Estimates for ideal, clean interfaces

| formula | method | remark | result |
|---|---|---|---|
| tetragonal TaTe₄(110)/monoclinic TiS₃(101̄) interface | ML-predicted r2SCAN+rVV10 | this method failed a lab check: work of separation | work of separation (WoS) 0.3 J m⁻² |
| tetragonal CuAl₂(211)/bcc Na(100) interface | ML-predicted r2SCAN+rVV10 | - | work of separation (WoS) 1.1 J m⁻² |
| P4/nmm Ta2Se(001) on C2/m Sc2Si2O7(110) | ML-predicted r2SCAN+rVV10 | this method failed a lab check: work of separation | work of separation (WoS) 0.4 J m⁻² |
| cubic HoTe(100)/cubic LaB₆(111) interface | ML-predicted r2SCAN+rVV10 | - | work of separation (WoS) 1.1 J m⁻² |
| Fm-3m Pt(100) on Pm-3m ScRh3(100) | ML-predicted r2SCAN+rVV10 | - | work of separation (WoS) 5.6 J m⁻² |
| cubic BP(100)/cubic ScPdSb(100) interface | ML-predicted r2SCAN+rVV10 | - | work of separation (WoS) 2.5 J m⁻² |
| cubic Ir(100)/fcc Ag(111) interface | ML-predicted r2SCAN+rVV10 | - | work of separation (WoS) 3.4 J m⁻² |
| orthorhombic SrCaSi(001)/orthorhombic BiVO₄(010) interface | ML-predicted r2SCAN+rVV10 | - | work of separation (WoS) 1.4 J m⁻² |
| tetragonal Ta₂Ni(110)/pyrite-type PdAs₂(100) interface | ML-predicted r2SCAN+rVV10 | - | work of separation (WoS) 3.9 J m⁻² |
| B2 TiTc(110)/hexagonal Ti₂InN(0001) interface | ML-predicted r2SCAN+rVV10 | - | work of separation (WoS) 4.9 J m⁻² |
| orthorhombic V₃B₄(001)/cubic LaAlO₃(110) interface | ML-predicted r2SCAN+rVV10 | this method failed a lab check: work of separation | work of separation (WoS) 2.2 J m⁻² |
| tetragonal Pd₄Se(100)/tetragonal NbAs(001) interface | ML-predicted r2SCAN+rVV10 | - | work of separation (WoS) 4.4 J m⁻² |
| Fm-3m ThGe(100) on Fmmm Cs2P3(001) | ML-predicted r2SCAN+rVV10 | this method failed a lab check: work of separation | work of separation (WoS) 0.3 J m⁻² |
| orthorhombic LaRh(001)/orthorhombic RuP₂(010) interface | ML-predicted r2SCAN+rVV10 | this method failed a lab check: work of separation | work of separation (WoS) 2.5 J m⁻² |
| cubic LuRh₂(111)/cubic ZrB₁₂(111) interface | ML-predicted r2SCAN+rVV10 | - | work of separation (WoS) 5.9 J m⁻² |
| β′-NbRu(111)/cubic Mg₂Ge(110) interface | ML-predicted r2SCAN+rVV10 | this method failed a lab check: work of separation | work of separation (WoS) 3 J m⁻² |
| cubic CsAu(110)/orthorhombic Sr₂SnS₄(100) interface | ML-predicted r2SCAN+rVV10 | - | work of separation (WoS) 0.6 J m⁻² |
| hexagonal Ni₃N(0001)/hexagonal ZrNi₃(0001) interface | ML-predicted r2SCAN+rVV10 | - | work of separation (WoS) 4.8 J m⁻² |
| Pm-3m LaSn3(100) on P42/mnm IrO2(110) | ML-predicted r2SCAN+rVV10 | - | work of separation (WoS) 3.2 J m⁻² |
| tetragonal RbAlF₄(100)/hexagonal ZnO(101̄0) interface | ML-predicted r2SCAN+rVV10 | - | work of separation (WoS) 0.8 J m⁻² |
| rhombohedral GaF₃(101̄4)/cubic PbTe(100) interface | ML-predicted r2SCAN+rVV10 | - | work of separation (WoS) 0.5 J m⁻² |
| 1T-PtTe₂(0001)/rhombohedral BaGeF₆(112̄0) interface | ML-predicted r2SCAN+rVV10 | this method failed a lab check: work of separation | work of separation (WoS) 0.2 J m⁻² |
| tetragonal WSi₂(101)/orthorhombic Sr₂Sn(001) interface | ML-predicted r2SCAN+rVV10 | this method failed a lab check: work of separation | work of separation (WoS) 1.6 J m⁻² |
| tetragonal Ti₅Si₄(101)/cubic HfRu(110) interface | ML-predicted r2SCAN+rVV10 | - | work of separation (WoS) 3.8 J m⁻² |
| P4/nmm AcOBr(001) on P3121 BeF2(10-11) | ML-predicted r2SCAN+rVV10 | - | work of separation (WoS) 0.7 J m⁻² |
| NbSi₂(0001)–Pt(001) interface | ML-predicted r2SCAN+rVV10 | this method has passed no lab check, and failed one on pairs that react | interfacial cleavage energy 5 J m⁻² |
| L10 MnPt(110)/orthorhombic Co₂Si(001) interface | ML-predicted r2SCAN+rVV10 | - | work of separation (WoS) 3.7 J m⁻² |
| cubic AuZn(110)/cubic YPd₃(100) interface | ML-predicted r2SCAN+rVV10 | - | work of separation (WoS) 3.2 J m⁻² |
| VSi-terminated V₃Si(001)–Au(001) interface | ML-predicted r2SCAN+rVV10 | this method has passed no lab check, and failed one on pairs that react | interfacial cleavage energy 3.3 J m⁻² |
| cubic ScPt₃(100)/orthorhombic Sc₂Te₃(001) interface | ML-predicted r2SCAN+rVV10 | this method failed a lab check: work of separation | work of separation (WoS) 1.8 J m⁻² |
| cubic SrHg(110)/orthorhombic PtSi(100) interface | ML-predicted r2SCAN+rVV10 | - | work of separation (WoS) 2.2 J m⁻² |
| hexagonal LaCu₂(101̄0)/rhombohedral GaF₃(011̄2) interface | ML-predicted r2SCAN+rVV10 | this method failed a lab check: work of separation | work of separation (WoS) 2.2 J m⁻² |